Surrogate-model predictions

TbN (100) with a BAs (100) overlayer / estimated r²SCAN+rVV10 / ideal work of separation (W<sub>sep</sub>): 2.37 J/m2
YNiSb (110) with a Sr<sub>3</sub>V<sub>2</sub>O<sub>8</sub> (01-12) overlayer / estimated r²SCAN+rVV10 / ideal work of separation (W<sub>sep</sub>): 1.03 J/m2
NaBr (100) with a PbTe (100) overlayer / estimated r²SCAN+rVV10 / ideal work of separation (W<sub>sep</sub>): 0.24 J/m2
Mg<sub>2</sub>NF (100) with a tetragonal PbTiO<sub>3</sub> (100) overlayer / estimated r²SCAN+rVV10 / ideal work of separation (W<sub>sep</sub>): 1.84 J/m2
Ag<sub>3</sub>Sn (001) with a CrB (021) overlayer / estimated r²SCAN+rVV10 / ideal work of separation (W<sub>sep</sub>): 3.3 J/m2
TiO<sub>2</sub> (100) (P4<sub>2</sub>/mnm) with an Y<sub>2</sub>BiO<sub>2</sub> (101) overlayer / estimated r²SCAN+rVV10 (remark: this method failed a lab check: work of separation) / ideal work of separation (W<sub>sep</sub>): 1.64 J/m2
Rb<sub>2</sub>S<sub>5</sub> (001) with a Pt<sub>3</sub>Si (11-1) overlayer / estimated r²SCAN+rVV10 (remark: this method failed a lab check: work of separation) / ideal work of separation (W<sub>sep</sub>): 1.21 J/m2
AlGaAs<sub>2</sub> (001) [zincblende (100)] with an Au (110) overlayer / estimated r²SCAN+rVV10 (remark: this method failed a lab check: work of separation) / ideal work of separation (W<sub>sep</sub>): 1.5 J/m2
NbSe<sub>3</sub> (10-1) with an AlB2-type YSi<sub>2</sub> (11-20) overlayer / estimated r²SCAN+rVV10 / ideal work of separation (W<sub>sep</sub>): 0.58 J/m2
Ti<sub>2</sub>GaN (0001) with a SiTe<sub>2</sub> (0001) overlayer / estimated r²SCAN+rVV10 / ideal work of separation (W<sub>sep</sub>): 3.53 J/m2
Ni<sub>2</sub>Si (101) with a WN (10-12) overlayer / estimated r²SCAN+rVV10 / ideal work of separation (W<sub>sep</sub>): 4.49 J/m2
Pt (100) with a SrMg (111) overlayer / estimated r²SCAN+rVV10 / ideal work of separation (W<sub>sep</sub>): 4.14 J/m2
WB (001) with a Ti<sub>2</sub>GaC (0001) overlayer / estimated r²SCAN+rVV10 / ideal work of separation (W<sub>sep</sub>): 5.44 J/m2
Pm (0001) with a Rh (110) overlayer / estimated r²SCAN+rVV10 / ideal work of separation (W<sub>sep</sub>): 4.46 J/m2
CaCO<sub>3</sub> (0001) with a Ni<sub>3</sub>P (101) overlayer / estimated r²SCAN+rVV10 (remark: this method failed a lab check: work of separation) / ideal work of separation (W<sub>sep</sub>): 0.75 J/m2
NiBr<sub>2</sub> (0001) with a CaCd<sub>2</sub>Sb<sub>2</sub> (01-11) overlayer / estimated r²SCAN+rVV10 / ideal work of separation (W<sub>sep</sub>): 0.17 J/m2
PdP<sub>2</sub>O<sub>6</sub> (010) with a TaN (10-10) (P-6m2) overlayer / estimated r²SCAN+rVV10 (remark: this method failed a lab check: work of separation) / ideal work of separation (W<sub>sep</sub>): 1.11 J/m2
R-3m Sb(0001) on P4/nmm CaHCl(001) / estimated r²SCAN+rVV10 (remark: this method failed a lab check: work of separation) / ideal work of separation (W<sub>sep</sub>): 0.23 J/m2
RuAl (110) on Ta-terminated Ta<sub>2</sub>N (0001) / estimated r²SCAN+rVV10 (remark: this method has passed no lab check, and failed one on pairs that react) / separation work: 5.44 J/m2
Sm<sub>2</sub>O<sub>2</sub>S (0001) with a HfB<sub>2</sub> (10-11) overlayer / estimated r²SCAN+rVV10 (remark: this method failed a lab check: work of separation) / ideal work of separation (W<sub>sep</sub>): 1.72 J/m2
Fm-3m Co(100) on P63mc ZnS(10-10) [4H polytype] / estimated r²SCAN+rVV10 (remark: this method failed a lab check: work of separation) / ideal work of separation (W<sub>sep</sub>): 1.46 J/m2
KTaO<sub>3</sub> (110) with a HfSi<sub>2</sub> (021) overlayer / estimated r²SCAN+rVV10 (remark: this method failed a lab check: work of separation) / ideal work of separation (W<sub>sep</sub>): 1.14 J/m2
Im-3m Ra(100) on I41/amd YSi2(001) / estimated r²SCAN+rVV10 / ideal work of separation (W<sub>sep</sub>): 1.42 J/m2
Fm-3m GeTe(110) on I4/mcm KInTe2(110) / estimated r²SCAN+rVV10 / ideal work of separation (W<sub>sep</sub>): 0.66 J/m2
Mo (110) on YVO<sub>4</sub> (110) / estimated r²SCAN+rVV10 (remark: this method failed a lab check: a work of adhesion's change between two substrates) / separation work: 1.72 J/m2
YNiSb (100) with a hexagonal Co (0001) overlayer / estimated r²SCAN+rVV10 (remark: this method failed a lab check: work of separation) / ideal work of separation (W<sub>sep</sub>): 2.28 J/m2
Cmcm SrSn(010) on Fm-3m ScB12(111) / estimated r²SCAN+rVV10 / ideal work of separation (W<sub>sep</sub>): 2.17 J/m2
RhSi(100) (P213)/K2PtCl6(100) (Fm-3m) / estimated r²SCAN+rVV10 (remark: this method failed a lab check: work of separation) / ideal work of separation (W<sub>sep</sub>): 0.44 J/m2
Pm-3n V3Sb(100) on Pm-3n Mo3Si(111) / estimated r²SCAN+rVV10 / ideal work of separation (W<sub>sep</sub>): 4.47 J/m2
CaPtO<sub>3</sub> (001) with an Au<sub>2</sub>O<sub>3</sub> (110) overlayer / estimated r²SCAN+rVV10 / ideal work of separation (W<sub>sep</sub>): 1.93 J/m2
AgIn<sub>5</sub>Se<sub>8</sub> (001) with an AlAs (110) overlayer / estimated r²SCAN+rVV10 / ideal work of separation (W<sub>sep</sub>): 0.27 J/m2
Ge (111) with a GaAs (111)B overlayer / estimated r²SCAN+rVV10 / ideal work of separation (W<sub>sep</sub>): 1.62 J/m2